# Values estimated by a neural network for possibly hypothetical materials

Au$_3$Zr/a-Al$_2$O$_3$ interface; ML-DFT (r2SCAN) (remark: a learned potential made the glass); unrelaxed work of separation: 1.37 J/m²